# Machine-learning estimates for known or invented materials

Task: estimate the ML-r2SCAN result for Co$_4$GaSeTe$_2$ in P2/m, no. 10.
Answer: imaginary part of the interband dielectric function at 1.5 eV 21.0

Q: What does ML-r2SCAN give for MnSc2C in P4/mmm?
A: The magnetization M is 0.002 Bohr magnetons per atom.